ML estimates for materials that may not exist (not simulated directly)

CuScO2 (copper scandium oxide) [R-3m], (01-15) face, from the bulk band edges by ML-DFT-HSE06 -> ionization potential 5.3 eV